Machine-learning estimates, not calculations

- P63/mmc TaS2(0001) on F-43m CuBr(110): estimated r²SCAN+rVV10 (remark: this method failed a lab check: work of separation) work of separation 0.53 J/m²
- Rh(001) on TiAl-ended Ti3AlC(111) (antiperovskite structure): estimated r²SCAN+rVV10 (remark: this method has passed no lab check, and failed one on pairs that react) work of separation 6.1 J/m²